Surrogate-model predictions for known or invented materials (not simulated directly)

Compound; Symmetry; System; Theory; Remark; Acceptor ionization energy (0/1-) [eV]
NdMoO4Br; P-1; Se on Br's site; ML-HSE06; "further charges may be stable; 4f levels left out"; 1.87
Ge2Te3; P-1; Te vacancy; ML-r²SCAN+rVV10 with HSE06 band edges; further charges may be stable; 1.06